Learned estimates of DFT results for real and hypothetical materials (not simulated directly):

At the ML model of a dielectric-dependent hybrid + SOC level, the La0.5Bi0.5Al0.75Sc0.25O3–K0.5Na0.5SbO3 heterointerface (substrate: NdGaO3(001)) (remark: this method failed a lab check) shows a barrier height for holes going from the first layer to the second layer of 1.25 eV. At the ML model of a dielectric-dependent hybrid + SOC level, the KNbO3–K0.5Ag0.5Nb0.75Sb0.25O3 heterointerface (substrate: GdScO3(001)) (remark: this method failed a lab check) shows a barrier height for holes going from the first layer to the second layer of -0.06 eV. At the ML model of a dielectric-dependent hybrid + SOC level, the SrHfO3–KTaO3 heterointerface (substrate: BiGa0.75In0.25O3(001)) (remark: this method failed a lab check) shows a barrier height for holes going from the first layer to the second layer of -0.08 eV. According to an ML model of a dielectric-dependent hybrid + SOC, β-Al0.25In0.25Ga1.5O3/β-Al0.75Ga1.25O3 on β-AlIn0.25Ga0.75O3(010) (remark: this method failed a lab check) has a barrier height for holes going from the first layer to the second layer of 0.00 eV. According to an ML model of a dielectric-dependent hybrid + SOC, β-Al1.5In0.25Ga0.25O3/β-AlIn0.5Ga0.5O3 on β-Ga2O3(−201) (remark: this method failed a lab check) has a barrier height for holes going from the first layer to the second layer of -0.44 eV. At the ML model of a dielectric-dependent hybrid + SOC level, the Ca0.5Pb0.5HfO3–CaSnO3 heterointerface (substrate: LaScO3(001)) (remark: this method failed a lab check) shows a barrier height for holes going from the first layer to the second layer of 1.70 eV. At the ML model of a dielectric-dependent hybrid + SOC level, the LaAl0.5Sc0.5O3–KTaO3 heterointerface (substrate: LaSc0.75In0.25O3(001)) (remark: this method failed a lab check) shows a barrier height for holes going from the first layer to the second layer of -0.05 eV. At the ML model of a dielectric-dependent hybrid + SOC level, the La0.5Bi0.5Ga0.5Sc0.5O3–SrHfO3 heterointerface (substrate: KTaO3(001)) (remark: this method failed a lab check) shows a barrier height for holes going from the first layer to the second layer of 1.22 eV. According to an ML model of a dielectric-dependent hybrid + SOC, the BaZr0.75Ti0.25O3–LaScO3 heterointerface (substrate: BiScO3(001)) (remark: this method failed a lab check) has a barrier height for holes going from the first layer to the second layer of -0.19 eV. At the ML model of a dielectric-dependent hybrid + SOC level, the PbHf0.75Ti0.25O3–PbZr0.5Ti0.5O3 heterointerface (substrate: Ba0.5Sr0.5ZrO3(001)) (remark: this method failed a lab check) shows a barrier height for holes going from the first layer to the second layer of -0.03 eV. According to an ML model of a dielectric-dependent hybrid + SOC, BiAl0.25Sc0.75O3/Ca0.5Pb0.5Zr0.5Hf0.5O3 on AgTaO3(001) (remark: this method failed a lab check) has a barrier height for holes going from the first layer to the second layer of -0.25 eV. At the ML model of a dielectric-dependent hybrid + SOC level, LaGaO3/BaTi0.5Ge0.5O3 on NdGaO3(001) (remark: this method failed a lab check) shows a barrier height for holes going from the first layer to the second layer of -0.20 eV. At the ML model of a dielectric-dependent hybrid + SOC level, the LaAl0.75Lu0.25O3–PbTiO3 heterointerface (substrate: LaGaO3(001)) (remark: this method failed a lab check) shows a barrier height for holes going from the first layer to the second layer of -0.97 eV. At the ML model of a dielectric-dependent hybrid + SOC level, the AgTaO3–BaSnO3 heterointerface (substrate: LSAT(001)) (remark: this method failed a lab check) shows a barrier height for holes going from the first layer to the second layer of 1.29 eV. According to an ML model of a dielectric-dependent hybrid + SOC, the PbZr0.75Ge0.25O3–Ba0.5Ca0.5Hf0.75Ge0.25O3 heterointerface (substrate: PrScO3(001)) (remark: this method failed a lab check) has a barrier height for holes going from the first layer to the second layer of 1.23 eV. According to an ML model of a dielectric-dependent hybrid + SOC, β-Al1.25In0.5Ga0.25O3/β-Al1.25Ga0.75O3 on β-In0.25Ga1.75O3(−201) (remark: this method failed a lab check) has a barrier height for holes going from the first layer to the second layer of 0.25 eV. According to an ML model of a dielectric-dependent hybrid + SOC, the PbTi0.25Ge0.75O3–SrSn0.5Ti0.5O3 heterointerface (substrate: LSAT(001)) (remark: this method failed a lab check) has a barrier height for holes going from the first layer to the second layer of 1.29 eV. At the ML model of a dielectric-dependent hybrid + SOC level, the β-(Al0.75In0.25)2O3–β-AlIn0.5Ga0.5O3 heterointerface (substrate: β-In0.25Ga1.75O3(010)) (remark: this method failed a lab check) shows a barrier height for holes going from the first layer to the second layer of -0.16 eV. At the ML model of a dielectric-dependent hybrid + SOC level, the CaSnO3–LaScO3 heterointerface (substrate: GdScO3(001)) (remark: this method failed a lab check) shows a barrier height for holes going from the first layer to the second layer of -0.88 eV. At the ML model of a dielectric-dependent hybrid + SOC level, the BiInO3–PbTiO3 heterointerface (substrate: PbSn0.75Ti0.25O3(001)) (remark: this method failed a lab check) shows a barrier height for holes going from the first layer to the second layer of -0.31 eV. At the ML model of a dielectric-dependent hybrid + SOC level, the LaScO3–CoTiO3 heterointerface (substrate: BaTiO3(001)) (remark: this method failed a lab check) shows a barrier height for holes going from the first layer to the second layer of -0.50 eV. According to an ML model of a dielectric-dependent hybrid + SOC, the Ba0.5Sr0.5TiO3–PbSnO3 heterointerface (substrate: PrScO3(001)) (remark: this method failed a lab check) has a barrier height for holes going from the first layer to the second layer of -0.19 eV. At the ML model of a dielectric-dependent hybrid + SOC level, the β-Al1.25In0.5Ga0.25O3–β-(In0.25Ga0.75)2O3 heterointerface (substrate: β-Ga2O3(−201)) (remark: this method failed a lab check) shows a barrier height for holes going from the first layer to the second layer of -0.25 eV. According to an ML model of a dielectric-dependent hybrid + SOC, the BaHf0.75Ti0.25O3–Ca0.5Pb0.5SnO3 heterointerface (substrate: BaSn0.75Ti0.25O3(001)) (remark: this method failed a lab check) has a barrier height for holes going from the first layer to the second layer of -0.76 eV.